Estimates for ideal, clean interfaces

{"compound": "tetragonal tantalum arsenide (103) grown on fluorite-type PtIn2(111)", "method": "ML-predicted r2SCAN+rVV10", "work of interfacial separation [J/m²]": 1.3}
{"compound": "tetragonal iron platinum (101) grown on orthorhombic distrontium silicide (100)", "method": "ML-predicted r2SCAN+rVV10", "remark": "this method failed a lab check: work of separation", "work of interfacial separation [J/m²]": 1.3}